Machine-learning estimates, not calculations

ML-r2SCAN predicts that Cr_int with charge 0 in GaAs [F-43m] (zinc-blende) has a kinetic barrier to long-range diffusion of 0.5 eV.
ML-predicted r2SCAN predicts that Ga migration by the vacancy mechanism in Al [Fm-3m] (fcc, on Al's site, paired with a vacancy of Al) has a hopping barrier for long-range diffusion of 0.87 eV.
surrogate r2SCAN gives Sn on the C site paired with a C vacancy in TaC [Fm-3m] (rock-salt) a long-range migration barrier of 4.86 eV.
ML-predicted r2SCAN predicts that the +2 state of W(C) diffusing via V(C) in SiC [P63mc] (4H) has a migration barrier of 5.3 eV.
ML-predicted HSE06 predicts that Sn(i) [+4] in GaP (zinc-blende) has an energy barrier for diffusion (excluding formation) of 2.23 eV.
ML-estimated HSE06 gives W on Si moving with a neighbouring V_Si carrying total charge 0 in silicon a migration energy of 2.26 eV.
surrogate HSE06 predicts that interstitial manganese diffusion in ZrO2 [P21/c] (monoclinic, charge +4) has a migration barrier of 2.37 eV.
ML-predicted r2SCAN predicts that Cd in interstitial configuration, q = +2 in In2O3 [Ia-3] (bixbyite) has an energy barrier for diffusion (excluding formation) of 0.77 eV.
ML-estimated r²SCAN predicts that interstitial vanadium diffusion in tin dioxide [P42/mnm] (rutile, +5 charge state) has a migration barrier of 0.67 eV.
surrogate HSE06 predicts that the interstitial Ta atom in the +1 charge state in Al2O3 (θ-phase) has a long-range migration barrier of 0.99 eV.
estimated HSE06 gives migration of interstitial Mo in C [Fd-3m] (diamond-cubic, charge +2) an energy barrier for diffusion (excluding formation) of 2.67 eV.
ML-estimated HSE06 predicts that Si atom at an interstitial site carrying total charge +4 in rhombohedral LiTaO3 has a migration barrier of 2.67 eV.
ML-estimated r2SCAN gives the +3 state of Cr in interstitial configuration in CdTe (zinc-blende) a migration energy of 0.94 eV.
ML-r2SCAN predicts that Re in interstitial configuration carrying total charge +1 in TiO2 (anatase) has a kinetic barrier to long-range diffusion of 1.95 eV.
estimated r2SCAN predicts that Si migration by the interstitial mechanism in YOF [R-3m] (rhombohedral, charge 0) has a migration enthalpy of 1.74 eV.
ML-r2SCAN predicts that Ge-site Cu with an adjacent Ge vacancy [-6] in GeO2 [P42/mnm] (rutile) has a migration barrier of 2.21 eV.
surrogate r2SCAN predicts that Ge(i) in the 0 charge state in Ga2O3 (β-phase) has a migration barrier of 0.41 eV.
ML-predicted r2SCAN gives interstitial Y carrying total charge +3 in tetragonal SrTiO3 a migration enthalpy of 1.65 eV.
surrogate r2SCAN gives the interstitial N atom with charge -1 in Hf0.5Zr0.5O2 in hafnia's polar orthorhombic form, with Hf and Zr in alternate (001) planes a migration barrier of 0.87 eV.
surrogate r2SCAN gives Ge migration by the interstitial mechanism in ZnS [F-43m] (zinc-blende, charge +2) a hopping barrier for long-range diffusion of 0.84 eV.
estimated r2SCAN gives the Ti interstitial, q = +1 in zinc-blende ZnSe a kinetic barrier to long-range diffusion of 1.3 eV.
ML-estimated r2SCAN gives selenium migration by the interstitial mechanism in Ge [Fd-3m] (diamond-cubic, charge +2) a migration enthalpy of 1.34 eV.
surrogate r2SCAN predicts that interstitial Na atoms, q = +1 in bixbyite Y2O3 has a migration barrier of 1.35 eV.
surrogate HSE06 predicts that vacancy-mediated Ca_B (V_B partner) in the +2 charge state in BAs (zinc-blende) has an activation energy for migration of 3.68 eV.
ML-r2SCAN predicts that diffusion of interstitial vanadium in monoclinic hafnium oxide (HfO2) [P21/c, No. 14] (monoclinic, q = +3) has a migration barrier of 2.62 eV.
surrogate r2SCAN predicts that Co migration by the interstitial mechanism in ZnTe [F-43m] (zinc-blende, charge 0) has a migration barrier of 0.33 eV.
ML-predicted r2SCAN predicts that the +4 state of Hf in interstitial configuration in GaSb (zinc-blende) has a migration barrier of 1.7 eV.
ML-predicted r2SCAN predicts that the +2 state of interstitial Te in wurtzite GaN has an energy barrier for diffusion (excluding formation) of 1.19 eV.
ML-r2SCAN predicts that diffusing Cr interstitials [+2] in SnO [P4/nmm] (tetragonal) has a migration barrier of 0.74 eV.
estimated r2SCAN predicts that interstitial H atoms in NiSi [Pnma] (orthorhombic) has a hopping barrier for long-range diffusion of 0.56 eV.
ML-predicted r2SCAN predicts that interstitial Si in charge state +4 in AlAs (zinc-blende) has an activation energy for migration of 1.92 eV.
ML-r2SCAN predicts that the +2 state of mobile interstitial Be in WS2 (bulk 2H) has a long-range migration barrier of 0.63 eV.